Estimated by a model fitted to DFT

P63/mmc Lu(10-11) on P21/m Pt6Si5(001)
functional: ML-predicted r2SCAN+rVV10
work of separation W_sep: 4.46 J m-2

hexagonal Ru (10-10) on monoclinic ZrO2 (110)
functional: ML-predicted r2SCAN+rVV10
remark: this method failed a lab check: work of separation
work of separation W_sep: 1.61 J m-2

P63/mmc NiAs(10-10) on R-3 CaSnF6(01-12)
functional: ML-predicted r2SCAN+rVV10
remark: this method failed a lab check: work of separation
work of separation W_sep: 0.31 J m-2

I4/mcm Mo5Si3(110) on Cmcm LaRh(111)
functional: ML-predicted r2SCAN+rVV10
work of separation W_sep: 2.99 J m-2

CuAu(101) on TaSi2(0001) (C40 structure)
functional: ML-predicted r2SCAN+rVV10
remark: this method has passed no lab check, and failed one on pairs that react
work of separation W_sep: 3.14 J m-2

α-Pt2Si (112) on trigonal TiTe2 (0001)
functional: ML-predicted r2SCAN+rVV10
work of separation W_sep: 0.92 J m-2

Fd-3m LaPt2(111) on R-3m Ti5Al2C3(0001)
functional: ML-predicted r2SCAN+rVV10
work of separation W_sep: 3.42 J m-2

Im-3m Cr(111) on P6/mmm LaGa2(0001)
functional: ML-predicted r2SCAN+rVV10
work of separation W_sep: 3.73 J m-2